Surrogate-model predictions

Crystal, Method, Remark, Result
orthorhombic FeAl6(001)/L12 ThRh3(110) interface, estimated r²SCAN+rVV10, -, interface separation energy 5.3 J/m²
orthorhombic Pd3S(111)/cubic titanium carbide (100) interface, estimated r²SCAN+rVV10, -, interface separation energy 2.4 J/m²
hexagonal ruthenium(10-11)/tetragonal Pt3Ge(101) interface, estimated r²SCAN+rVV10, -, interface separation energy 4.5 J/m²
face-centered cubic silver(111)/cubic LaPt2(111) interface, estimated r²SCAN+rVV10, -, interface separation energy 2.4 J/m²
Fd-3m NdMg2(110) on Fm-3m TiN(100), estimated r²SCAN+rVV10, -, interface separation energy 1.6 J/m²
trigonal AgScSe2(0001)/hexagonal tungsten diselenide (0001) interface, estimated r²SCAN+rVV10, -, interface separation energy 0.6 J/m²
Pm-3m NbO(100) on I4/mmm In(110), estimated r²SCAN+rVV10, -, interface separation energy 2.3 J/m²
trigonal titanium ditelluride (0001)/orthorhombic thallium iodide (001) interface, estimated r²SCAN+rVV10, this method failed a lab check: work of separation, interface separation energy 0.3 J/m²
I-42m Cu2ZnSiTe4(110) on P-4m2 AlInAs2(100) [zincblende (110)], estimated r²SCAN+rVV10, -, interface separation energy 0.8 J/m²
chromium(110) bonded to zirconium monosilicide (111), estimated r²SCAN+rVV10, "this method has passed no lab check, and failed one on pairs that react", work of interfacial separation per unit area 3.4 J/m²
Pm-3m KHgF3(110) on R-3m Ca2PI(10-14), estimated r²SCAN+rVV10, -, interface separation energy 1.5 J/m²
Fm-3m Co(111) on I4/mmm Sr4As2O(001), estimated r²SCAN+rVV10, this method failed a lab check: work of separation, interface separation energy 1.2 J/m²
bcc lithium(100)/rhombohedral aluminum fluoride (01-12) interface, estimated r²SCAN+rVV10, this method failed a lab check: work of separation, interface separation energy 1.2 J/m²
tetragonal silver tetrafluoroaurate (100)/silica(001) (P4_12_12) interface, estimated r²SCAN+rVV10, -, interface separation energy 1.9 J/m²
Fm-3m NdSb(100) on F-43m BP(100), estimated r²SCAN+rVV10, this method failed a lab check: work of separation, interface separation energy 2.1 J/m²
L12 HfIr3(111)/β-Mg2V2O7(001) interface, estimated r²SCAN+rVV10, this method failed a lab check: work of separation, interface separation energy 1.5 J/m²
gold(001) bonded to molybdenum dioxide (−101), estimated r²SCAN+rVV10, "this method has passed no lab check, and failed one on pairs that react", work of interfacial separation per unit area 0.6 J/m²
tetragonal dicobalt boride (110)/hexagonal YGa2(11-20) interface, estimated r²SCAN+rVV10, -, interface separation energy 4 J/m²
rhodium(111) bonded to Ca-terminated calcium stannate (010), estimated r²SCAN+rVV10, this method failed a lab check: a work of adhesion's change between two substrates, work of interfacial separation per unit area 1.3 J/m²
Ce(001) on Ga2O3(11−20) (corundum structure), estimated r²SCAN+rVV10, this method failed a lab check: a work of adhesion's change between two substrates, work of interfacial separation per unit area 3 J/m²
orthorhombic scandium monogermanide (111)/hexagonal gallium nitride (11-20) interface, estimated r²SCAN+rVV10, this method failed a lab check: work of separation, interface separation energy 2.2 J/m²
hexagonal ZrNi3(0001)/face-centered cubic silver(111) interface, estimated r²SCAN+rVV10, -, interface separation energy 2.8 J/m²
cubic rubidium hexachloroplatinate (111)/hexagonal scandium oxysulfide (0001) interface, estimated r²SCAN+rVV10, -, interface separation energy 0.4 J/m²
hexagonal tantalum disilicide (10-10)/tetragonal CuAu(001) interface, estimated r²SCAN+rVV10, -, interface separation energy 3.7 J/m²